At the ML-r²SCAN level, SrMgAu$_{4}$Sn$_{2}$ (space group R$\bar{3}$m, rhombohedral) shows a cohesive energy of the solid of 3.45 eV/atom. According to ML-r²SCAN, Mn$_{3}$Ir$_{4}$Ga (space group P$\bar{6}$m2, hexagonal) has a cohesive energy of the solid of 5.49 eV/atom. According to ML-r²SCAN+rVV10, Zn$_{2}$Cd$_{4}$Si$_{4}$Sn$_{2}$As$_{3}$P$_{9}$ (space group Cm, monoclinic) has a cohesive energy of the solid of 3.39 eV/atom. At the ML-r²SCAN level, Na$_{2}$RbAlO$_{4}$ (space group P2/m, monoclinic) shows a cohesive energy of the solid of 4.17 eV/atom. At the ML-r²SCAN+rVV10 level, C$_{10}$H$_{10}$Br$_{4}$Cl$_{2}$LiN$_{2}$ (space group C2/c, monoclinic) shows a cohesive energy of the solid of 4.37 eV/atom. According to ML-r²SCAN, Li$_{2}$CdTa$_{2}$O$_{7}$ (space group Pm, monoclinic) has a cohesive energy of the solid of 5.96 eV/atom. At the ML-r²SCAN level, Ca6CoVN6 (space group R3) shows a cohesive energy of the solid of 4.68 eV/atom. At the ML-r²SCAN level, Ca$_{4}$NiAl (space group F$\bar{4}$3m, cubic) shows a cohesive energy of the solid of 2.80 eV/atom.